K3B3Se10 (P-1) was studied in ML-r2SCAN, where its cohesive energy equals 3.53 eV atom⁻¹. Within ML-r2SCAN+U, BaCr3Fe3O11 (Cmcm) is found to have a B/G of 2.06. Within ML-r2SCAN, Sr2Ag3Al (Cm) is found to have a ρ × λ (worst axis) of 32.1 ×10⁻¹⁶ Ω m². Within ML-r2SCAN, Ca7H12Cl2 (P-6) is found to have a strongest IR peak position of 698 1/cm.